monoclinic K2Ti3MoBr5Cl10 (space group C2)
functional: ML-r2SCAN+U
formation energy: -1.69 eV/atom

trigonal ordered ZnTe0.5S0.5 (space group P3m1), Te_{i} defect
functional: ML-r2SCAN+rVV10 with HSE06 band edges
remark: further charges may be stable
transition level above valence band (+1/0): 0.16 eV